Approximate values from a learned model (not simulated directly)

AlCu4Y5 (P4/mmm), V_Al^×, Al-rich regime | ML-DFT-r2SCAN | E_f: 1.58 eV
Pd2Rh5 (R-3m) | ML-DFT-r2SCAN | unscreened plasma frequency: 7.14 eV
Th2PbAs2(01-15) (R-3m) | ML-r²SCAN+rVV10 | γ_surf: 0.88 J m-2
Mg6LaGe2(110) (P4/mmm) | ML-DFT-r2SCAN | electron work function: 3.48 eV
BaSr2P2O8 (P2_1/c), O_i | ML-r²SCAN with HSE06 band edges (remark: further charges may be stable) | (+/0) thermodynamic transition level above the valence band edge: 1.14 eV
NbS2/monolayer ZrNCl contact | ML-r²SCAN+rVV10 | work of separation without relaxation: 0.24 J m-2
amorphous La84Y16 oxide | ML-DFT-r2SCAN (remark: a learned potential made the glass) | static dielectric constant: 25.2
Mg3Zn3BN5 (P-1) | ML-DFT-r2SCAN | shear modulus: 56 GPa
Rh6NbZr(010) (Ama2) | ML-DFT-r2SCAN | electron work function: 4.45 eV
CuLa3GeSe7 (P6_3), vanadium incorporated on the Cu sublattice, at the allowed chemical potentials that minimize its formation energy | ML-r²SCAN+rVV10 with HSE06 band edges (remark: further charges may be stable) | formation energy with the Fermi level at midgap: 0.93 eV
interface between Ca(111) and Bi2O3(010) (bismite structure) | ML-r²SCAN+rVV10 with HSE06 band edges | Schottky barrier height for electrons: 0.80 eV
film of orthorhombic ZrTe5(021) on cubic Sc4C3(100) | ML-r²SCAN+rVV10 with HSE06 band edges (remark: this method failed a lab check) | Schottky barrier height for electrons: 0.79 eV
Ac3AlO6 (P2/m) | ML-r²SCAN, quasi-harmonic to first order | α_V/3 at room temperature (r2SCAN): 8.4 ×10⁻⁶ K⁻¹
a-Ta63Sc34P3 | ML-DFT-r2SCAN (remark: a learned potential made the glass) | per-atom formation energy: 0.11 eV atom⁻¹
Ga2SbAs (I-42d), (110) surface, from the bulk band edges | ML-DFT-HSE06 | IP: 5.01 eV
Ag(111)/monolayer MoSe2 contact | ML-r²SCAN+rVV10 with HSE06 band edges (remark: this method failed a lab check) | Schottky barrier height for electrons: 0.46 eV